{"formula": "ZrSiTe–monolayer Bi2Te3 interface", "xc": "ML-r²SCAN+rVV10", "work of adhesion W_adh for rigid separation [J/m^2]": 0.27}